ML-r2SCAN meta-GGA predicts that a (100) slab of InAl₅UYGe₂ (Amm2) has a WF of 4.0 eV. ML-r2SCAN+rVV10 gives a (101) slab of Bi₂CoSr (Immm) a WF of 3.3 eV. ML-r2SCAN meta-GGA predicts that a (121) slab of CoRuC₄ (Pbam) has a WF of 4.8 eV. ML-r2SCAN meta-GGA gives a (110) slab of Cu₂GeTe₂S (Cmc2₁) a WF of 5.1 eV. ML-r2SCAN meta-GGA predicts that the (0001) surface of Hf4GaAlC2 (P-6m2) has a WF of 4.6 eV. ML-r2SCAN meta-GGA gives the (010) surface of V2Er5Sb5 (Cmcm) a WF of 4.2 eV. ML-r2SCAN meta-GGA gives the (11-20) surface of EuZr3C2N2 (R-3m) a WF of 2.7 eV. ML-r2SCAN+rVV10 predicts that the (104) surface of Mg4AuGa3 (P4/mmm) has a WF of 4.0 eV. ML-r2SCAN meta-GGA gives a (101̄7) slab of Zr₆O₂N₅ (R3̄m) a WF of 2.8 eV. ML-r2SCAN meta-GGA gives a (101̄) slab of OsLa₂P₂O (C2/m) a WF of 3.3 eV. ML-r2SCAN+rVV10 gives a (001) slab of Sn₂Ag₃GeTe₆ (C2/m) a WF of 4.7 eV. ML-r2SCAN meta-GGA predicts that the (101) surface of Ba3Lu2Ge5 (Pbcm) has a WF of 2.6 eV.